Output of a DFT surrogate for possibly hypothetical materials

When CrHfCa₇Sr₇O₁₆ (#47) is calculated with ML-r2SCAN+U shifted to the HSE06 gap, the refractive index nc at 589 nm is 2.0.
When CuAu₂RbTe₂ (#12) is calculated with ML-r2SCAN+rVV10, the atomic volume is 29 Å³ per atom.